These calculated values have been blurred a little, so none is exact

approximate HSE06 run on monoclinic HfO2, Ba_Hf-Lu_Hf pair (remark: the host may rearrange around Ba_Hf–Lu_Hf(0); the host may rearrange around Ba_Hf(+1); a lower state of Ba_Hf(+1) may be missing) finished: binding energy of the pair in charge state 0 = 0.65 eV
approximate HSE06 run on wurtzite AlN, hafnium substituting for aluminum paired with an extra, interstitial nitrogen atom finished: pair binding energy for a Fermi level at mid-gap = 1.42 eV
approximate HSE06 run on silicon, Te on Si's site next to interstitial F finished: binding energy when E_F lies at mid-gap = 1.03 eV
approximate HSE06 run on monoclinic ZrO2, nearest-neighbor pair of a Si atom occupying a Zr site and substitutional Nb on the Zr sublattice finished: binding energy (positive if they attract) (Nb_Zr(+1) + Si_Zr(+1) → Nb_Zr–Si_Zr(+2)) = 0.05 eV
approximate HSE06 run on wurtzite GaN, Mg replacing a Ga atom beside Fe on the Ga site finished: neutral binding energy = 0.93 eV
approximate HSE06 run on α-quartz SiO2 [P3221], Al_Si substitution next to C on the O site (remark: Al_Si–C_O(0) has rearranged away from the named sites) finished: association energy for Al_Si(-1) + C_O(+1) → Al_Si–C_O(0) = 1.61 eV
approximate HSE06 run on beta-Ga2O3 [C2/m], Cl_O substitution paired with substitutional nitrogen on the oxygen sublattice finished: fixed-charge binding energy (q = 0) = 0.75 eV
approximate HSE06 run on periclase (MgO), B_Mg-Ti_Mg pair (remark: B_Mg–Ti_Mg can rearrange into a lower defect) finished: binding energy (positive if they attract) (B_Mg(+1) + Ti_Mg(0) → B_Mg–Ti_Mg(+1)) = 0.12 eV
approximate HSE06 run on α-Al2O3, Ca_Al substitution next to Ti substituting for Al finished: energy released by the reaction Ca_Al(0) + Ti_Al(+1) → Ca_Al–Ti_Al(+1) = 0.13 eV
approximate HSE06 run on bixbyite In2O3, Zr at a site normally held by In paired with a single Zn atom replacing In at nearest-neighbour distance (remark: the host may rearrange around Zn_In(+1)) finished: association energy for Zn_In(+1) + Zr_In(+1) → Zn_In–Zr_In(+2) = -0.18 eV
approximate HSE06 run on 4H-SiC, single S atom replacing C paired with the N_i defect at nearest-neighbour distance (remark: N_i can rearrange into a lower defect) finished: neutral binding energy = 1.12 eV
approximate HSE06 run on HfZrO4 [Pc], Ta substituting for Hf paired with the O vacancy, an ordered alloy finished: binding energy (attraction positive) for Ta_Hf(0) + v_O(0) → Ta_Hf–v_O(0) = 0.61 eV
approximate HSE06 run on wurtzite ZnO, nearest-neighbour pair of Mg at a site normally held by Zn and the Li_i defect finished: binding energy of the complex formed via Mg_Zn(0) + Li_i(+1) → Mg_Zn–Li_i(+1) = 0.07 eV